ML estimates

crystal	symmetry	theory	result
yttrium oxybromide (YOBr)	#129	ML-DFT-r2SCAN	r2SCAN-calculated ε_inf 3.97
La₃CuMgSe₇	#173	ML-DFT-HSE06	high-frequency dielectric constant 8.0
ScTi2AlGeO9	P-1	ML-DFT-r2SCAN	high-frequency dielectric constant 4.83
strontium arsenide (Sr₃As₂)	#62	ML-DFT-r2SCAN	high-frequency dielectric constant 7.64
RbRhSeS	#160	ML-DFT-r2SCAN	r2SCAN-calculated ε_inf 9.4
Y2S3	Fddd	ML-DFT-r2SCAN	r2SCAN-calculated ε_inf 5.41
Ca2LaNpN4	Pmn21	ML-DFT-r2SCAN	high-frequency dielectric constant 6.67
AgZn₂GaSe₄	#121	ML-DFT-r2SCAN	high-frequency dielectric constant 7.05
C₈H₇N₅O₂	#2	ML-DFT-HSE06	high-frequency dielectric constant 3.00
Sr₂InNbO₆	#14	ML-DFT-HSE06	high-frequency dielectric constant 4.07
LiThSbO	#129	ML-DFT-r2SCAN	high-frequency dielectric constant 11.3
ZnInGaSnSb₂P₂	#113	ML-DFT-r2SCAN	r2SCAN-calculated ε_inf 13.9
TmAgTe₂	#156	ML-DFT-r2SCAN	r2SCAN-calculated ε_inf 8.8
Y2Co6Te2SO19	P-1	ML-DFT-HSE06	high-frequency dielectric constant 3.81
Na₂PdO₂	#36	ML-DFT-r2SCAN	high-frequency dielectric constant 4.46
Sc₃Al₂AsSe₉	#9	ML-HSE06, on the structure from r2SCAN+rVV10	high-frequency dielectric constant (HSE06) 7.52
Ra₃Fe₂O₆	#139	ML-r2SCAN+U and HSE06	high-frequency dielectric constant 4.53
Y2Zr2O5S2	I4/mmm	ML-DFT-r2SCAN	high-frequency dielectric constant 4.96
Ba₃LaH₉	#51	ML-DFT-r2SCAN	r2SCAN-calculated ε_inf 4.38
ScAl3Ni2Ge2O12	R3	ML-DFT-r2SCAN	high-frequency dielectric constant 3.95
spinel zinc aluminum selenide	-	ML-DFT-HSE06	high-frequency dielectric constant 6.80
K₂TiTeS₂	#63	ML-DFT-r2SCAN	high-frequency dielectric constant 5.64
K2CaCeSe4	P2/m	ML-DFT-r2SCAN	r2SCAN-calculated ε_inf 5.42
Mn₃NiPbS₈O₃	#2	ML-DFT-HSE06	high-frequency dielectric constant 8.6
MnHfSb2O8	Cmmm	ML-r2SCAN+U and HSE06	high-frequency dielectric constant 4.06
Li₂CrAg₂O₃F₇	#12	ML-DFT-r2SCAN	high-frequency dielectric constant 4.70
CuV4O11	Cm	ML-DFT-HSE06	high-frequency dielectric constant 4.79
Rb₈TiAs₄	#227	ML-DFT-HSE06	high-frequency dielectric constant 5.25
Ga₂Ge₂S₇	#36	ML-DFT-HSE06	high-frequency dielectric constant 5.35
Sr₂Mg₃Cl₁₀	#12	ML-DFT-r2SCAN	r2SCAN-calculated ε_inf 2.81
Mg5Cd5Te8S2	P3m1	ML-r2SCAN and r2SCAN+rVV10	high-frequency dielectric constant 5.89
ZnIn₂GeAs₄	#121	ML-DFT-r2SCAN	r2SCAN-calculated ε_inf 13.6